Learned estimates of DFT results:

With ML-r²SCAN shifted to the HSE06 gap, we obtain for Mg₃Sr₂F₁₀ (C2/m) an efficiency of an ideal solar cell 0.5 μm thick by direct absorption of 0.0 %.
With ML-r²SCAN+rVV10 shifted to the HSE06 gap, we obtain for C₅H₄NiN₂O₅ (P2₁) an efficiency of an ideal solar cell 0.5 μm thick by direct absorption of 0.0 %.
With ML-r²SCAN+rVV10 shifted to the HSE06 gap, we obtain for C₁₀H₄I₄N₂O₂ (C2/c) an efficiency of an ideal solar cell 0.5 μm thick by direct absorption of 2.8 %.
Calculations on Cs₂C₅NH₄SeCl (Pc) with ML-r²SCAN shifted to the HSE06 gap yield an efficiency of an ideal solar cell 0.5 μm thick by direct absorption of 0.2 %.
With ML-r²SCAN+rVV10 shifted to the HSE06 gap, we obtain for OsNa₂I₂Br₄ (C2/m) an efficiency of an ideal solar cell 0.5 μm thick by direct absorption of 21.3 %.
With ML-r²SCAN+U shifted to the HSE06 gap, we obtain for ReFeSrO₆ (P312) an efficiency of an ideal solar cell 0.5 μm thick by direct absorption of 7.1 %.
Calculations on CsRbMg3Te4 (Ibam) with ML-r²SCAN+rVV10 shifted to the HSE06 gap yield an efficiency of an ideal solar cell 0.5 μm thick by direct absorption of 1.2 %.
With ML-r²SCAN+rVV10 shifted to the HSE06 gap, we obtain for TiZrBa₂S₆ (Cm) an efficiency of an ideal solar cell 0.5 μm thick by direct absorption of 22.5 %.
Calculations on Sc2CaO4 (Fd-3m) with ML-r²SCAN shifted to the HSE06 gap yield an efficiency of an ideal solar cell 0.5 μm thick by direct absorption of 0.0 %.
Calculations on Er₂Rb₃I₉ (R3̄c) with ML-r²SCAN+rVV10 shifted to the HSE06 gap yield an efficiency of an ideal solar cell 0.5 μm thick by direct absorption of 0.1 %.
With ML-r²SCAN+rVV10 shifted to the HSE06 gap, we obtain for Ta₂H₃ON₅ (P2₁/m) an efficiency of an ideal solar cell 0.5 μm thick by direct absorption of 4.9 %.
Calculations on Cr₄In₄Si₃AgSe₉O₈ (F4̄3m) with ML-r²SCAN shifted to the HSE06 gap yield an efficiency of an ideal solar cell 0.5 μm thick by direct absorption of 19.5 %.
With ML-r²SCAN+U shifted to the HSE06 gap, we obtain for FeTaCoO6 (P4bm) an efficiency of an ideal solar cell 0.5 μm thick by direct absorption of 17.4 %.
With ML-r²SCAN+rVV10 shifted to the HSE06 gap, we obtain for Rb₂TeF₆ (P2₁/c) an efficiency of an ideal solar cell 0.5 μm thick by direct absorption of 0.1 %.
With ML-r²SCAN shifted to the HSE06 gap, we obtain for CrK₂H₅ (P4/mmm) an efficiency of an ideal solar cell 0.5 μm thick by direct absorption of 0.0 %.
Calculations on CsHgCl3 (P3121) with ML-r²SCAN+rVV10 shifted to the HSE06 gap yield an efficiency of an ideal solar cell 0.5 μm thick by direct absorption of 1.9 %.
Calculations on V3Zn4SnAs6O21 (P-1) with ML-r²SCAN shifted to the HSE06 gap yield an efficiency of an ideal solar cell 0.5 μm thick by direct absorption of 14.1 %.
With ML-r²SCAN+rVV10 shifted to the HSE06 gap, we obtain for C₁₁H₁₂CuMoN₂O₉As₂ (P1̄) an efficiency of an ideal solar cell 0.5 μm thick by direct absorption of 0.4 %.
With ML-r²SCAN+rVV10 shifted to the HSE06 gap, we obtain for SnTh₂RbKTe₆ (P2₁) an efficiency of an ideal solar cell 0.5 μm thick by direct absorption of 18.8 %.
With ML-r²SCAN+U shifted to the HSE06 gap, we obtain for RbGaVF6 (P-1) an efficiency of an ideal solar cell 0.5 μm thick by direct absorption of 0.4 %.
With ML-r²SCAN shifted to the HSE06 gap, we obtain for Ti₂Gd₂O₅S₂ (F222) an efficiency of an ideal solar cell 0.5 μm thick by direct absorption of 7.2 %.
Calculations on MnCdCaF₆ (P4₂nm) with ML-r²SCAN+U shifted to the HSE06 gap yield an efficiency of an ideal solar cell 0.5 μm thick by direct absorption of 0.0 %.
With ML-r²SCAN shifted to the HSE06 gap, we obtain for Sn₅Lu₈Sb₁₂S₃₅ (Cmc2₁) an efficiency of an ideal solar cell 0.5 μm thick by direct absorption of 22.4 %.
With ML-r²SCAN+U shifted to the HSE06 gap, we obtain for MnMgBi₂O₆ (R3) an efficiency of an ideal solar cell 0.5 μm thick by direct absorption of 3.6 %.
With ML-r²SCAN+rVV10 shifted to the HSE06 gap, we obtain for Te₂₀H₁₈Fe₃N₄O₁₈ (P1̄) an efficiency of an ideal solar cell 0.5 μm thick by direct absorption of 21.8 %.
With ML-r²SCAN shifted to the HSE06 gap, we obtain for Tl₅Mg₂Si₂ClO₉ (P4/nmm) an efficiency of an ideal solar cell 0.5 μm thick by direct absorption of 4.8 %.
With ML-r²SCAN shifted to the HSE06 gap, we obtain for ZnMnN2 (P3m1) an efficiency of an ideal solar cell 0.5 μm thick by direct absorption of 21.4 %.
Calculations on NbDyRa₂O₆ (Fm3̄m) with ML-r²SCAN shifted to the HSE06 gap yield an efficiency of an ideal solar cell 0.5 μm thick by direct absorption of 0.0 %.
Calculations on HfTe₃O₈ (Ia3̄) with ML-r²SCAN shifted to the HSE06 gap yield an efficiency of an ideal solar cell 0.5 μm thick by direct absorption of 0.0 %.
With ML-r²SCAN+U shifted to the HSE06 gap, we obtain for Ba₂Fe₂Al₁₆Y₇Ca₅O₄₈ (P1) an efficiency of an ideal solar cell 0.5 μm thick by direct absorption of 24.8 %.
With ML-r²SCAN shifted to the HSE06 gap, we obtain for InGaTeO₆ (Amm2) an efficiency of an ideal solar cell 0.5 μm thick by direct absorption of 1.3 %.
Calculations on YCsP₂O₇ (P1) with ML-r²SCAN shifted to the HSE06 gap yield an efficiency of an ideal solar cell 0.5 μm thick by direct absorption of 0.0 %.